Approximate values from a learned model for materials that may not exist (not calculations)

We ran ML-r2SCAN+rVV10 on the Bi(0001)–PtS₂ monolayer interface and found that its unrelaxed interfacial cleavage energy is 0.33 J m-2.